# Machine-learning estimates for possibly hypothetical materials

[ML-r2SCAN+rVV10 with HSE06 band edges] Cs12InGaAs6 (space group Pnma), As vacancy (remark: further charges may be stable): transition level ε(0/-1) measured from the VBM = 1.4 eV
[ML-HSE06] triclinic SmBO3 (space group P-1, triclinic), indium-on-samarium substitution (remark: further charges may be stable; 4f levels left out): transition level ε(0/-1) measured from the VBM = 4.5 eV
[ML-r2SCAN with HSE06 band edges] bismuth antimonate (space group C2/c), lanthanum-for-antimony substitution (La_{Sb}) (remark: further charges may be stable): transition level ε(0/-1) measured from the VBM = 1.0 eV
[ML-r2SCAN with HSE06 band edges] copper(I) thiocyanate (space group R3m), bromine-for-sulfur substitution (Br_{S}) (remark: further charges may be stable): transition level ε(0/-1) measured from the VBM = 1.0 eV
[ML-HSE06] GaSbSe (space group Cm), selenium vacancy (V_{Se}) (remark: further charges may be stable): transition level ε(0/-1) measured from the VBM = 1.3 eV
[ML-HSE06] C5H5CuN3O5 (space group Pnma), silicon-for-nitrogen substitution (Si_{N}) (remark: further charges may be stable): transition level ε(0/-1) measured from the VBM = 2.4 eV
[ML-DD-RSH-CAM] copper cadmium germanium sulfide (space group Pmn21), indium-for-cadmium substitution (In_{Cd}) (remark: further charges may be stable): transition level ε(0/-1) measured from the VBM = 2.1 eV
[ML-r2SCAN+rVV10 with HSE06 band edges] Ca2AuSb (space group Fm-3m), germanium-for-antimony substitution (Ge_{Sb}) (remark: further charges may be stable): transition level ε(0/-1) measured from the VBM = 0.0 eV
[ML-r2SCAN+rVV10 with HSE06 band edges] ordered InAs0.75P0.25 (space group P-43m), oxygen-for-phosphorus substitution (O_{P}) (remark: further charges may be stable): transition level ε(0/-1) measured from the VBM = 0.8 eV
[ML-DD-RSH-CAM] Be4Si3SnP8 (space group P-1), P on Be's site (remark: further charges may be stable): transition level ε(0/-1) measured from the VBM = 1.6 eV
[ML-r2SCAN with HSE06 band edges] KCu2PSe4 (space group P3121), selenium vacancy (V_{Se}) (remark: further charges may be stable): transition level ε(0/-1) measured from the VBM = 1.4 eV
[ML-r2SCAN with HSE06 band edges] lanthanum disilicate (space group P-1), nitrogen-for-oxygen substitution (N_{O}) (remark: further charges may be stable): transition level ε(0/-1) measured from the VBM = 2.2 eV